Q: What does ML-r²SCAN+D3 give for amorphous As22Se67S11 (remark: a learned potential made the glass)?
A: The E_form is 0.0 eV/atom.

Task: estimate the ML-r²SCAN result for Zn₃WN₄ (space group Pbca).
Answer: hole mass 1.6 mₑ

Q: What does ML-r²SCAN give for Ca₂TiSe₄(001) surface (space group Pbca)?
A: The IP is 5.1 eV.

Q: What does ML-HSE give for zinc on the phosphorus site in CdZn₂P₂ (space group P3̄m1) (remark: further charges may be stable)?
A: The trap level Et − Ev (+/0) is 0.5 eV.

Q: What does ML-r²SCAN+rVV10 give for R-3c GaF3(01-12) on Pbam Pb3O4(100) (remark: this method failed a lab check)?
A: The work of separation per unit area is 1.1 J m⁻².

Q: What does ML-r²SCAN give for a neutral oxygen-site vacancy in AlRhZrO₅ (space group P2₁/c) (oxygen chemical potential at its upper limit)?
A: The E_form is 4.0 eV.

Task: estimate the ML-r²SCAN result for amorphous Al51Ge49 oxide (remark: a learned potential made the glass).
Answer: E_form -2.6 eV/atom

Task: estimate the ML-r²SCAN+rVV10 result for SbO₂Br (space group Cmcm).
Answer: hole mass 1.6 mₑ